Estimates for ideal, clean interfaces

| Formula | Functional | Work of interfacial separation [J m⁻²] |
|---|---|---|
| CaO(100)/RbI(100) | ML-predicted r²SCAN+rVV10 | 0.28 |